Estimated by a model fitted to DFT

orthorhombic Sr₃P₄(010) on a cubic silicon(110) substrate
functional: ML-r2SCAN+rVV10
ideal work of separation: 1.3 J/m^2

niobium(110)/cobalt disilicide (110)
functional: ML-r2SCAN+rVV10
remark: this method has passed no lab check, and failed one on pairs that react
ideal work of separation: 4.2 J/m^2

hexagonal Ta₂AlC(0001) on a cubic hafnium nitride (100) substrate
functional: ML-r2SCAN+rVV10
ideal work of separation: 3.1 J/m^2

layered perovskite Ca₃Ti₂O₇(100) on a monoclinic hafnium triselenide (101) substrate
functional: ML-r2SCAN+rVV10
ideal work of separation: 0.5 J/m^2

hexagonal Ta₂GaC(0001) on a tetragonal thallium indium ditelluride (110) substrate
functional: ML-r2SCAN+rVV10
remark: this method failed a lab check: work of separation
ideal work of separation: 2.5 J/m^2

I-42m V3S(100) on Pm-3m ThRh3(100)
functional: ML-r2SCAN+rVV10
ideal work of separation: 4.6 J/m^2

rhombohedral Pt₃Te₄(0001) on a hexagonal tantalum disulfide (0001) substrate
functional: ML-r2SCAN+rVV10
ideal work of separation: 0.4 J/m^2

cerium(111)/magnesium fluoride (110)
functional: ML-r2SCAN+rVV10
remark: this method failed a lab check: a work of adhesion's change between two substrates
ideal work of separation: 0.9 J/m^2

P-3m1 Ge2Sb2Te5(0001) on P-3m1 Hf2N2S(0001)
functional: ML-r2SCAN+rVV10
ideal work of separation: 0.3 J/m^2

P4132 Ta3Al2C(110) on Pm-3n Mo3Si(110)
functional: ML-r2SCAN+rVV10
ideal work of separation: 5.4 J/m^2

trigonal silica(101̄1) on a rhombohedral germanium telluride (112̄0) substrate
functional: ML-r2SCAN+rVV10
ideal work of separation: 1.4 J/m^2

cubic lanthanum dihydride (111) on a rhombohedral thorium(IV) nitride (0001) substrate
functional: ML-r2SCAN+rVV10
remark: this method failed a lab check: work of separation
ideal work of separation: 2 J/m^2